| crystal | functional | remark | result |
|---|---|---|---|
| Nb2Se/diamond (111) Schottky junction | ML-r2SCAN with HSE06 band edges | this method failed a lab check | n-type SBH 3.94 eV |
| S35Si23Te23Sb19 glass | ML-r2SCAN+rVV10 | a learned potential made the glass | Young modulus 15.9 GPa |
| a-ZrO2 covered by crystalline TaFeC2, with 7 O/nm² at the interface | ML-r²SCAN | a learned potential made the glass; this method failed a lab check | gate electrode EWF 4.14 eV |
| Zr on amorphous ZrO2 with 7 O/nm² between them | ML-r²SCAN | a learned potential made the glass | unrelaxed work of separation 3.34 J/m^2 |